These calculated values have been blurred a little, so none is exact.

Based on approximate hybrid DFT (HSE06), the binding energy (positive if they attract) (between neutral defects) for an iron–nitrogen defect pair (Fe_{Ga}–N_{i}) in GaN is estimated at about 1.31 eV.
Checked the approximate hybrid DFT (HSE06) binding energy (positive if they attract) (between neutral defects) for a silicon–vacancy defect pair (Si_{Al}–Va_{Al}) in rhombohedral AlLaO3 (R-3c, #167) (remark: the host may rearrange around Si_Al–v_Al(0)) and got about 4.8 eV.
In the case of an oxygen–vacancy defect pair (O_{C}–Va_{C}) in diamond (C), the binding energy (positive if they attract) (between neutral defects) from approximate hybrid DFT (HSE06) is about 5.64 eV.
Density functional theory with approximate hybrid DFT (HSE06) puts the binding energy (positive if they attract) (between neutral defects) for a magnesium–sulfur defect pair (Mg_{Ga}–S_{N}) in GaN at about 3.37 eV.
For reference, the approximate hybrid DFT (HSE06) binding energy (positive if they attract) (between neutral defects) for a titanium–hydrogen defect pair (Ti_{Ga}–H_{i}) in β-Ga2O3 (C2/m, #12) is -0.5 eV.
Next is a sulfur–silicon defect pair (S_{P}–Si_{In}) in InP, where approximate hybrid DFT (HSE06) puts the binding energy (positive if they attract) (between neutral defects) at about -0.75 eV.
With exchange and correlation described by approximate hybrid DFT (HSE06), the binding energy (positive if they attract) (between neutral defects) for a boron–oxygen defect pair (B_{C}–O_{C}) in 4H-SiC (P6_3mc, #186) is about 1.86 eV.
